Estimated by a model fitted to DFT

Task: estimate the surrogate HSE06 result for the Ga_C-Sn_C complex in 4H-SiC (remark: shallow levels aren't counted).
Answer: energy of the +1/0 transition below the conduction band bottom 2.04 eV

Task: estimate the ML-HSE06 result for substitutional Al on the Ge sublattice next to substitutional B on the Si sublattice in zinc-blende SiGe (F-43m) (an ordered alloy) (remark: shallow levels aren't counted).
Answer: ε(0/-2) − E_V 0.17 eV

Q: What does ML-estimated HSE06 give for the Lu_Hf-C_i complex in m-HfO2?
A: The energy lowering upon pairing, Lu_Hf(-1) + C_i(-3) → Lu_Hf–C_i(-4) is -0.43 eV.

Task: estimate the ML-estimated r2SCAN result for Cl(N) diffusing via V(N), q = -1 in Si2N2O (Cmc21) (orthorhombic).
Answer: diffusion barrier 4.5 eV

Q: What does surrogate HSE06 give for Zn substituting for La paired with the Li_i defect at nearest-neighbour distance in A-La2O3?
A: The binding energy of the 0 complex is 0.77 eV.

Task: estimate the ML-HSE06 result for the first-neighbour pair formed by one As atom in place of a host Se atom and one Na atom in place of a host W atom in bulk 2H-WSe2.
Answer: binding energy evaluated at the valence band's top 0.91 eV

Q: What does surrogate HSE06 give for a lithium atom occupying a zirconium site paired with a chromium atom at an interstitial site in Hf0.5Zr0.5O2 in hafnia's polar orthorhombic form, with Hf and Zr in alternate (001) planes?
A: The neutral complex dissociation energy is 7.66 eV.

Q: What does surrogate HSE06 give for the K_Al-Cr_i complex in theta-Al2O3?
A: The stabilization energy of the pair in K_Al(-2) + Cr_i(+2) → K_Al–Cr_i(0) is 2.95 eV.

Q: What does ML-HSE06 give for H at an interstitial site next to a vacancy left by a missing O atom in α-quartz SiO2?
A: The binding energy of the complex formed via v_O(0) + H_i(+1) → v_O–H_i(+1) is 0.99 eV.

Q: What does surrogate HSE06 give for the C_O-Ta_Ga complex in β-Ga2O3?
A: The binding energy of the pair in charge state +2 is 0.09 eV.

Task: estimate the estimated HSE06 result for iron replacing an aluminum atom paired with an extra, interstitial beryllium atom in wurtzite AlN (remark: shallow levels aren't counted).
Answer: energy of the +2/+1 transition above the valence band top 1.48 eV

Q: What does ML-predicted HSE06 give for the Cu_i-N_i pair in wurtzite GaN (P63mc) (remark: shallow levels aren't counted)?
A: The thermodynamic charge transition level (+1/0) from the valence band is 1.8 eV.

Task: estimate the estimated r2SCAN result for diffusing Fe interstitials with charge +3 in ZrO2 (P42/nmc) (tetragonal).
Answer: migration barrier 2.22 eV

Task: estimate the estimated HSE06 result for the Sn-on-C substitution next to Bi substituting for C in diamond (remark: shallow levels aren't counted).
Answer: transition level above valence band (+1/0) 3.01 eV

Task: estimate the ML-estimated HSE06 result for a nearest-neighbor pair of an extra, interstitial Ni atom and a Ta atom occupying a Sc site in bixbyite Sc2O3 (remark: shallow levels aren't counted).
Answer: energy of the +2/+1 transition above the valence band top 4.37 eV

Q: What does ML-estimated r2SCAN give for migration of interstitial bromine in SnO2 (P42/mnm) (rutile, charge -1)?
A: The migration barrier is 0.39 eV.

Q: What does estimated HSE06 give for substitutional Sc on the Zn sublattice beside Sc replacing a Zn atom in wurtzite ZnO (P63mc)?
A: The binding energy, neutral complex from neutral partners is -0.4 eV.

Q: What does ML-r2SCAN give for Ga_Ag bound to a nearest-neighbour Ag vacancy in fcc Ag?
A: The migration energy is 0.55 eV.

Task: estimate the surrogate HSE06 result for the Cd_Cu-Mn_i pair in cuprite (Cu2O).
Answer: binding energy of the +3 complex -0.93 eV

Task: estimate the ML-predicted HSE06 result for Ca on Si's site next to Fe on Si's site in zircon, ZrSiO4 (remark: shallow levels aren't counted).
Answer: +1/0 level below the conduction band minimum 5.42 eV

Task: estimate the ML-predicted HSE06 result for C substituting for O paired with a S atom occupying an O site in periclase (MgO).
Answer: reaction energy gain for C_O(+4) + S_O(0) → C_O–S_O(+4) 1.34 eV

Q: What does estimated HSE06 give for a single In vacancy and Sc at a site normally held by In side by side in bixbyite In2O3 (Ia-3)?
A: The binding energy (attraction positive) for Sc_In(0) + v_In(+1) → Sc_In–v_In(+1) is 0.47 eV.

Task: estimate the ML-estimated HSE06 result for Sc at a Si site paired with an O atom at an interstitial site in silicon (remark: shallow levels aren't counted).
Answer: +1/0 charge-state transition energy above the VBM 0.5 eV

Q: What does surrogate HSE06 give for the B_Y-K_Y pair in cubic Y2O3 (Ia-3) (remark: shallow levels aren't counted)?
A: The transition level below conduction band (+1/0) is 4.79 eV.

Task: estimate the ML-estimated HSE06 hybrid DFT result for a defect pair of a molybdenum substitutional on indium and an interstitial vanadium atom in zinc-blende indium(III) phosphide (F-43m) (remark: shallow levels aren't counted).
Answer: trap level E_t − E_v (+2/+1) 0.72 eV

Task: estimate the ML-HSE06 result for substitutional O on the F site as a nearest neighbour of the Cl_F substitutional defect in fluorite CaF2.
Answer: binding energy evaluated at mid-gap 0.42 eV

Task: estimate the estimated HSE06 result for I_As + V_As complex carrying total charge +3 in zinc-blende GaAs.
Answer: migration enthalpy 2.68 eV

Q: What does ML-predicted HSE06 give for N on B's site next to interstitial Cu in h-BN (P63/mmc)?
A: The binding energy (positive if they attract) (Fermi level at the valence band's top) is -1.39 eV.

Q: What does ML-HSE06 give for a complex of chlorine in place of one oxygen atom and a lithium interstitial in cubic CeO2?
A: The complex binding energy, Cl_O(+1) + Li_i(+1) → Cl_O–Li_i(+2) is 0.12 eV.

Task: estimate the estimated HSE06 result for P at a site normally held by In in the first coordination shell of Zn at an interstitial site in crystalline InGaZnO4, with Ga and Zn ordered in rows.
Answer: charge-conserving binding energy for P_In(0) + Zn_i(+2) → P_In–Zn_i(+2) 1.72 eV

Task: estimate the surrogate HSE06 result for Hf on Zn's site next to interstitial H in zinc-blende ZnSe (F-43m).
Answer: binding energy (positive if they attract) (Hf_Zn(+2) + H_i(-1) → Hf_Zn–H_i(+1)) 1.46 eV

Q: What does surrogate r2SCAN give for Co migration by the interstitial mechanism in TiO2 (P42/mnm) (rutile, charge +1)?
A: The diffusion barrier is 0.84 eV.